# A fitted model's guesses for materials that may not exist (not first-principles results)

formula & space group & method & visible light transmittance of a 10 nm film [%] \\
\hline
tetragonal Ti$_{3}$Rh$_{4}$Al & P4/mmm & ML-r2SCAN meta-GGA & 23.5 \\
tetragonal Pd$_{2}$CrGa & P4/mmm & ML-r2SCAN meta-GGA & 21.9 \\
hexagonal NbRhFe & P6$_{3}$/mmc & ML-r2SCAN meta-GGA & 13.0 \\
orthorhombic La$_{3}$Ag$_{2}$Al$_{9}$ & Immm & ML-r2SCAN meta-GGA & 16.6 \\